Surrogate-model predictions

ML-predicted r2SCAN+rVV10 run on fcc Cu(100)/tetragonal LiOH(001) stack (remark: this method failed a lab check: work of separation) finished: W_sep = 0.36 J m⁻²
ML-predicted r2SCAN+rVV10 run on Heusler Co2FeSi(111)/fcc Th(100) stack finished: W_sep = 3.56 J m⁻²